Cs2NaScCl6 in Fm-3m by ML-r²SCAN with spin–orbit coupling -> hole-band spin splitting 0.00 meV
K₂SnWO₆ in R3 by ML-r²SCAN with spin–orbit coupling -> hole-band spin splitting 17.21 meV
Li₂BaGeTeS₃ in Cc by ML-r²SCAN with spin–orbit coupling -> hole-band spin splitting 8.32 meV
C₁₄H₂₄Br₃CoN₄ in P1̄ by ML-r²SCAN with spin–orbit coupling -> hole-band spin splitting 0.00 meV
BaSr₂Hg₃O₆ in C2 by ML-r²SCAN with spin–orbit coupling -> hole-band spin splitting 9.76 meV
Fr2ZrTe3O12 in R-3m by ML-r²SCAN with spin–orbit coupling -> hole-band spin splitting 0.00 meV
CoGaN2 in Pna21 by ML-r²SCAN with spin–orbit coupling -> hole-band spin splitting 0.07 meV
MgPt(PO₄)₂ in C2/m by ML-r²SCAN with spin–orbit coupling -> hole-band spin splitting 0.00 meV